Estimates, from a fitted model

For each compound: ML-estimated high-frequency dielectric constant; ML-estimated Debye temperature [kelvin]
LaZn<sub>0.95</sub>Ca<sub>0.05</sub>AgP<sub>2</sub> is 13 300
NaPr<sub>4</sub>Ti<sub>4</sub>CoO<sub>16</sub> is 4.9 490
CuAg<sub>2</sub>O<sub>2</sub> is 7.2 200
EuBe<sub>2</sub>Sb<sub>2</sub> is 12 270
TbMn<sub>0.9</sub>Mg<sub>0.1</sub>O<sub>3</sub> is 5.2 460
CeLi<sub>2</sub>P<sub>2</sub> is 11 380
GeTe<sub>0.03</sub>Se<sub>1.97</sub> (space group Fdd2) is 6.3 170
CoN3 is 8.0 530
InCl<sub>3</sub> is 3.2 170
Al<sub>0.06</sub>Ga<sub>0.94</sub>N is 5.0 630
NbSe(AsSe<sub>4</sub>) is 9 190
Al<sub>0.9</sub>In<sub>0.1</sub>O is 4.1 560
KCdI<sub>2</sub>Cl is 3.8 140
SnC (space group P6<sub>3</sub>mc) is 9 460
BaSc<sub>2</sub>B<sub>2</sub>O<sub>7</sub> is 3.4 460
VCl<sub>5</sub> is 4.3 170
Cl<sub>7</sub>NaRb<sub>2</sub>Zr is 2.7 200
Tl<sub>3</sub>ZrTb<sub>3</sub>Te<sub>6</sub>Se<sub>2</sub> is 10 160
Hg<sub>5</sub>Br<sub>7</sub> is 4.6 100
Na<sub>3</sub>AlAs<sub>2</sub> is 6.6 270
Ru<sub>0.19</sub>Br<sub>0.81</sub>S<sub>1.95</sub> is 5.6 160
RbNbS<sub>3</sub> is 6.5 220
Lu0.96Tb0.04F3 is 2.4 350
Cl<sub>11</sub>Ga<sub>2</sub>Rb<sub>5</sub> is 2.6 160